Predictions of a model fitted to DFT for known or invented materials (not calculations):

ML-DFT-r2SCAN run on Pd₇ZnSb₂ in Ibam, #72 finished: ΔEf = -0.40 eV/atom
ML-DFT-r2SCAN run on (101̄7) Sc₃C₂ surface in R3̄m, #166 finished: γ_surf = 1.17 J/m²
ML-DFT-r2SCAN run on Na₂LiZn₃Sb₃ in Pbca, #61 finished: G = 25.1 GPa
ML-DFT-r2SCAN run on Mg4Au5Ga in P4/mmm, (111) surface finished: work function φ = 4.16 eV
ML-HSE06, on the structure from r²SCAN run on SrLi₄Ta₂SnO₁₀ in P1, #1 finished: ion-clamped dielectric constant from the HSE06 hybrid functional = 3.70
ML-DFT-r2SCAN run on Cu (copper) in P6₃/mmc, #194, (0001) surface plane finished: γ_surf = 1.57 J/m²
ML-DFT-r2SCAN run on Ba₃LuB₉O₁₈ in P6₃/m, #176, neutral B-site vacancy, B-rich growth conditions finished: defect formation enthalpy ΔHf = 9.28 eV
ML-DFT-r2SCAN run on Nb3Mn3C in Fd-3m finished: B0 = 154 GPa
ML-DFT-r2SCAN run on (101̄0) RuBi surface in P6/mmm, #191 finished: γ_surf = 0.70 J/m²
ML-DFT-r2SCAN run on melt-quenched amorphous Si–Sc–Y–O–N (19.1 at.% Si, 12.9 at.% Sc, 4.8 at.% Y, 60 at.% O and 3.2 at.% N) (remark: a learned potential made the glass) finished: formation energy per atom = -3.18 eV/atom
ML-DFT-HSE06 run on MoBi₂S in C2/m, #12 finished: predicted bandgap energy = 0.00 eV
ML-DFT-r2SCAN run on melt-quenched amorphous LaN (atomic ratio La:N = 64:36) (remark: a learned potential made the glass; the modulus is about 15% above a fully relaxed glass's) finished: Young's modulus (Y) = 42.1 GPa